Estimates for ideal, clean interfaces

## Pd7Se4(010) on Ti(10-11)
ML-estimated r2SCAN+rVV10 results
work of separation: 4.5 J/m²

## WSi2(001) on SrSnO3(001)
ML-estimated r2SCAN+rVV10 results
remark: this method failed a lab check: work of separation
work of separation: 2.5 J/m²

## Tm(0001) on AlB2-type YSi2(11-20)
ML-estimated r2SCAN+rVV10 results
work of separation: 2.6 J/m²

## TaSb2(001) on Y2C(0001)
ML-estimated r2SCAN+rVV10 results
work of separation: 2.3 J/m²

## Pm-3m YPd3(100) on P63/mmc Al5C3N(0001)
ML-estimated r2SCAN+rVV10 results
remark: this method failed a lab check: work of separation
work of separation: 2.3 J/m²

## LaRu2(111) on LaPt2(111)
ML-estimated r2SCAN+rVV10 results
work of separation: 3.4 J/m²

## RhSi(110) on Ti2AlC(0001)
ML-estimated r2SCAN+rVV10 results
work of separation: 4.2 J/m²

## SrMg(110) on TiN(100)
ML-estimated r2SCAN+rVV10 results
work of separation: 1.2 J/m²

## TaN-terminated ε-TaN-structured TaN(0001) with an Al(001) overlayer
ML-estimated r2SCAN+rVV10 results
remark: this method has passed no lab check, and failed one on pairs that react
work of separation: 2.3 J/m²

## tetragonal BaTiO3(210) on ZnSiO3(100)
ML-estimated r2SCAN+rVV10 results
work of separation: 1.5 J/m²

## LaB6(111) on Ni3Sn4(100)
ML-estimated r2SCAN+rVV10 results
work of separation: 2 J/m²

## Sr4P2O(001) on ZnWO4(111)
ML-estimated r2SCAN+rVV10 results
work of separation: 0.8 J/m²

## LaPd3(110) on Cu(111)
ML-estimated r2SCAN+rVV10 results
work of separation: 3 J/m²

## ScSb(100) on PrMg2(100)
ML-estimated r2SCAN+rVV10 results
work of separation: 1.7 J/m²

## Pd13Te3(111) on SrAgP(0001)
ML-estimated r2SCAN+rVV10 results
remark: this method failed a lab check: work of separation
work of separation: 2.5 J/m²

## MgGeP2(110) on Mg2Ge(110)
ML-estimated r2SCAN+rVV10 results
work of separation: 1.3 J/m²